Predictions of a model fitted to DFT.

hexagonal Hf2N2Se [P6_3/mmc, No. 194], N vacancy (V_{N})
functional: ML-HSE
remark: further charges may be stable
(+1/0) thermodynamic transition level above the valence band edge: 1.43 eV